Neural-network predictions for known or invented materials (not first-principles results):

Within ML-r2SCAN, tetragonal RhPtGa₄ (P4/mmm) is found to have a shear modulus of 24.7 GPa.